Learned estimates of DFT results for real and hypothetical materials

When MoY deposited on a-ZrO2 is calculated with ML-r2SCAN (remark: a learned potential made the glass; this method failed a lab check), the effective work function is 3.57 eV.
We ran ML-r2SCAN on crystalline Hf3ScC4 deposited on a-Al2O3 (remark: a learned potential made the glass; this method failed a lab check) and found that its effective work function is 3.72 eV.
When crystalline NbTc deposited on a-HfO2 is calculated with ML-r2SCAN (remark: a learned potential made the glass; this method failed a lab check), the effective work function is 3.98 eV.
We ran ML-r2SCAN on crystalline WTa deposited on a-ZrO2, with 4.5 interfacial O atoms per nm² (remark: a learned potential made the glass; this method failed a lab check) and found that its effective work function is 3.96 eV.